All results below come from a machine-learned surrogate that estimates what the named method would give; none is a calculation or measurement. Some random noise has been added.

[surrogate r2SCAN] The segregation energy (negative when the best interface site is more stable than a site inside the semiconductor) for an interface between Pd2As and Si(001) containing substitutional Se on the Si site (remark: an idealized interface) is -1.21 eV.
At the surrogate HSE06 level, the full dissociation energy (cost of separating the cluster into a vacancy and individual dopants, all neutral) for a vacancy decorated with one B and three In on adjacent substitutional sites in diamond cubic Si (Fd-3m) is 5.5 eV.
The surrogate r2SCAN result for the segregation energy (best interface site versus semiconductor bulk, negative values favour pile-up) of the Mo_i defect where CrGe meets Si(111) (remark: an idealized interface) is about -2.0 eV.
With the surrogate HSE06 functional, the pairing energy (neutral pair from neutral constituents, positive = bound) for the (Sb_Si + Ptᵢ) complex in beta-Si₃N₄ works out to 1.54 eV.
For As on C's site next to Bi on Si's site in 4H-SiC (P63mc), the surrogate HSE06 E$_{bind}$ (neutral defects, energy cost of separating the pair) is 0.03 eV.
We report the surrogate HSE06 E<sub>bind</sub> (neutral defects, isolated defects minus complex) for a defect pair of a Ru interstitial and Ba at the Cu position in cuprite Cu<sub>2</sub>O as 0.8 eV.
For an extra Ag atom between lattice sites added to the dopant-decorated vacancy As4V in Ge (germanium) (remark: all defects neutral), surrogate HSE06 gives the binding energy of the added interstitial as 3.1 eV.
Next is Cu(001) on TiC(110) with S at a dose of 2.5e14 cm^-2 between them (remark: this method has passed no lab check, and failed one on pairs that react), where surrogate r²SCAN+rVV10 puts the work of separation (relaxed, with the impurity staying on whichever surface gives the lower energy) at 3.2 J m-2.
[surrogate r²SCAN+rVV10] The relaxed work of separation for the In(101)-on-SrMoO3(110) interface carrying F at a coverage of 2/3 ML (remark: this method has passed no lab check, and failed one on pairs that react) is about 0.49 J m-2.
The surrogate HSE06 functional places the Eb (positive if bound) for neutral pair from neutral constituents for tantalum at an interstitial site next to molybdenum replacing gallium in zinc-blende GaSb (F-43m) at 1.8 eV.
[surrogate HSE06] The E_b (neutral defects, positive if bound) for a pair made of a Se substitutional on C and a Si vacancy in 4H-SiC is 6.3 eV.
Based on surrogate HSE06, the total vacancy-dopant binding energy for a vacancy decorated with one Se and two As on adjacent substitutional sites in Si (remark: all defects neutral) is estimated at 6.12 eV.
Surrogate r²SCAN+rVV10 puts the interfacial work of separation (both surfaces relaxed, impurity retained by the one that binds it more strongly) for an interface holding Zr at an areal density of 2.1 nm^-2 between Pb(001) and WSi2(110) (remark: this method has passed no lab check, and failed one on pairs that react) at about 1.9 J m-2.
Evaluating the binding energy (positive if they attract) (between neutral defects) for a hafnium–lanthanum defect pair (Hf_{i}–La_{Ti}) in anatase (TiO2) with surrogate HSE06 gives about 4.07 eV.
The predicted segregation energy (energy change on moving the dopant from inside the semiconductor to its most stable interface site) for the PdGa/Si(110) heterointerface hosting one B atom in place of a host Si atom (remark: an idealized interface), using surrogate r2SCAN, is about -0.8 eV.
System: the Ag(111)/MoO2(-101) stack with Cl at 10.2 atoms per nm² between the layers (remark: this method has passed no lab check, and failed one on pairs that react); functional: surrogate r²SCAN+rVV10; impurity-modified work of separation: 0.8 J m-2.
According to surrogate HSE06, the trap binding energy (last interstitial only, all species neutral, positive if trapped) for a single Mo interstitial added to a dopant-vacancy complex of composition MgV in diamond cubic Si (Fd3̄m) equals 2.7 eV.
